| Formula | Symmetry | Theory | Remark | Result |
|---|---|---|---|---|
| 1T-TaS2 contact to monolayer SnS2 | - | ML-r2SCAN+rVV10 with HSE06 band edges | this method failed a lab check | barrier height ΦBn 0.4 eV |
| CaMoF6 | No. 12 | ML-r2SCAN+U | - | me* 12 m₀ |